Machine-learning estimates, not calculations

tungstenite (WS2) [P6_3/mmc, no. 194], nearest-neighbor Lu(W)–Na(W) pair | ML-HSE06 | association energy (Fermi energy at the valence band edge, positive means attraction): 0.72 eV